Surrogate-model predictions

1. Y$_{8}$GaTe$_{4}$S$_{3}$ [R-3m]: ML-r2SCAN+rVV10 bulk modulus B 75 GPa
2. LiGaGe2N4 [I-42m], Ir on Ge's site: an ML model of the study of a defect (r2SCAN, against HSE06's band edges) (remark: further charges may be stable) defect formation energy (DFE) with E$_{F}$ at the center of the band gap, under defect-favoring growth conditions 4.6 eV